Surrogate-model predictions

With ML-estimated HSE06, we obtain for C on Si's site next to Li on Si's site in α-quartz SiO2 in P3221 a binding energy (positive if bound) for neutral pair from neutral constituents of 1.6 eV. Calculations on the Ta–La complex (TaSc–LaSc) in cubic scandia in Ia-3, #206 with ML-estimated HSE06 yield a binding energy (positive if bound) for E_F at the CBM of 0.41 eV. With ML-predicted HSE06, we obtain for Na on B's site next to interstitial Co in cubic BAs in F-43m a binding energy (positive if bound) for E_F at midgap of 1.46 eV. Calculations on Zn on Y's site next to interstitial Li in cubic Y2O3 in Ia-3 with ML-estimated HSE06 yield a binding energy (positive if bound) for (Zn_Y–Li_i)^× formed from Zn_Y′ + Li_i^• of 0.93 eV. With surrogate HSE06, we obtain for C on N's site next to Nb on Al's site in wurtzite AlN in P63mc a binding energy (positive if bound) for E_F at the CBM of -0.01 eV. Calculations on vanadium incorporated on the Si sublattice paired with Se incorporated on the C sublattice in 4H-silicon carbide with estimated HSE06 yield a binding energy (positive if bound) for (Se_C–vanadium_Si)^• formed from Se_C^•• + vanadium_Si′ of 1.93 eV. Calculations on the N–Co complex (N_i–Co_i) in diamond cubic silicon with estimated HSE06 yield a binding energy (positive if bound) for (Co_i–N_i)^× formed from Co_i^• + N_i′ of 1.56 eV. With ML-estimated HSE06, we obtain for the vacancy–C complex (VO–CTi) in tetragonal STO a binding energy (positive if bound) for (C_Ti–V_O)^× formed from C_Ti′′ + V_O^•• of 0.88 eV. With ML-HSE06, we obtain for Fe on In's site next to a vacancy of In in CuAu-I ordered InGaAs2 in P-4m2 (an ordered alloy) a binding energy (positive if bound) for (Fe_In–V_In)^• formed from Fe_In^× + V_In^× + h⁺ of 0.28 eV. Calculations on the Sr–Na complex (SrHf–NaHf) in monoclinic hafnia with ML-predicted HSE06 yield a binding energy (positive if bound) for E_F at the CBM of -1.05 eV. Calculations on vanadium at an interstitial site paired with Zr incorporated on the Mg sublattice in periclase (magnesia) with ML-predicted HSE06 yield a binding energy (positive if bound) for E_F at the CBM of 1.42 eV. Calculations on the Ti–Ag complex (TiAl–AgAl) in B3 aluminum arsenide with estimated HSE06 yield a binding energy (positive if bound) for E_F at midgap of 0.69 eV. Calculations on the Y–N complex (YIn–NO) in cubic indium(III) oxide with ML-estimated HSE06 yield a binding energy (positive if bound) for Fermi level at the host's own trapped hole's level of -0.27 eV. With ML-estimated HSE06, we obtain for the H–Li complex (H_i–Li_Ge) in germanium-I a binding energy (positive if bound) for (Li_Ge–H_i)^× formed from Li_Ge′ + H_i^• of 1.34 eV. With ML-predicted HSE06, we obtain for a gallium divacancy (VGa–VGa) in wurtzite gallium(III) nitride a binding energy (positive if bound) for (V_Ga–V_Ga)^•• formed from V_Ga^• + V_Ga^• of 0.63 eV. With ML-HSE06, we obtain for Hf on Be's site next to interstitial K in wurtzite BeO in P63mc a binding energy (positive if bound) for neutral pair from neutral constituents of 1.93 eV.